The numbers that follow are not calculations or measurements: all are machine-learned estimates of what the specified method would give. Some random noise has been added.

For an extra S atom between lattice sites at the junction of La and Si(110) (remark: an idealized interface), the interface segregation energy (referenced to the dopant inside the semiconductor, negative if the best interface site attracts it) expected from ML-DFT-r2SCAN is about -4.78 eV.
We consider a vacancy whose nearest neighbours include two Te in diamond cubic Si (Fd-3m) with a single F interstitial attached, for which the ML-DFT-HSE06 attachment energy (one extra neutral interstitial joining a neutral cluster, positive if bound) is about 2.5 eV.
[ML-DFT-r2SCAN] The relaxed separation work (lower of the values for leaving the impurity on the film or on the substrate) for Cu(001) on Ta-terminated TaB2(0001) (aluminium diboride type) with F at an areal density of 9.1 nm^-2 between them (remark: not checked against measurements) is 1.15 J/m^2.
According to ML-DFT-HSE06, the total binding energy for a complex of one vacancy and one Bi and one Be on adjoining lattice sites in diamond-cubic Ge (remark: all defects neutral) equals 2.45 eV.
Result for the Te_Si substitutional defect at the NiGe/SiGe(100) interface (remark: an idealized interface), ML-DFT-r2SCAN level, segregation energy (dopant energy at the best interface site minus that inside the semiconductor): about -2.07 eV.
With ML-DFT-HSE06, the cumulative binding energy for a monovacancy with one Be and two Sn substituted in its first shell in diamond cubic Si (Fd-3m) (remark: all defects neutral) is about 3.54 eV.
ML-DFT-r2SCAN bulk-to-interface transfer energy (dopant energy at the best interface site minus that in the semiconductor) for a single N atom replacing Si at the plane of contact between Hf5Ge3 and SiGe(110) (remark: an idealized interface): -4.7 eV.
Going by ML-DFT-r2SCAN, the segregation energy (minimum dopant energy over interface sites minus its energy within the semiconductor) for the B-on-Ge substitution at the Ge(110) face beneath a layer of Sb (remark: an idealized interface) should be -0.4 eV.
For a Nb–W defect pair (Nbᵢ–Wᵢ) in Si, the binding energy (positive if they attract) (between neutral defects) at the ML-DFT-HSE06 level of theory is about 0.8 eV.
What does ML-DFT-HSE06 give for the complex binding energy for neutral pair from neutral constituents (> 0 is attractive) of the complex formed by the Cr interstitial and Co incorporated on the Si sublattice in zinc blende Si0.5Ge0.5 (modeled as an ordered alloy)? 2.1 eV.
Q: What is the ML-DFT-r2SCAN minimum segregation energy (interface minus semiconductor interior, at the most favourable site) for substitutional P on the Si site at the interface of Lu on Si(110) (remark: an idealized interface)? A: about -1.36 eV.
For ML MoS2 containing the Au-on-Mo substitution and a single Sb atom replacing S as nearest neighbours, we find the ML-DFT-HSE06 pair binding energy (neutral charge states, negative if unbound) to be about 1.3 eV.
ML-DFT-r2SCAN | Au(111) on BaWO4(001) (scheelite type) with a sheet density of 9.5e14 S atoms per cm² trapped beneath the film (remark: not checked against measurements) | relaxed work of separation | 0.01 J/m^2
In the case of the Ta0.6Si0.4O2.3/Si(100) heterointerface hosting the Bi_Si substitutional defect (remark: an idealized interface; a learned potential made the glass), the segregation energy (dopant energy at the best interface site minus that inside the semiconductor) from ML-DFT-r2SCAN is -0.40 eV.
For the interface segregation energy (lowest-energy interface site minus semiconductor bulk site) for interstitial Ag placed at the Ir2Si (Co2Si type)-on-Si(111) interface (remark: an idealized interface), the ML-DFT-r2SCAN value is -2.9 eV.
System: a vacancy decorated with two S and one N on adjacent substitutional sites in Si; functional: ML-DFT-HSE06; total binding energy (neutral cluster relative to all its separate neutral parts, positive if bound): 8.2 eV.
